Machine-learning estimates, not calculations

ML-estimated r2SCAN+rVV10 gives the cubic CdS(100)/cubic IrP$_3$(100) interface a work of separation of 1.4 J/m².